Surrogate-model predictions

crystal, system, method, remark, transition level above valence band (+1/0) [eV]
4H-silicon carbide, Be–Ni complex (Be_Si–Ni_i), estimated DFT-HSE06, shallow levels aren't counted, 0.03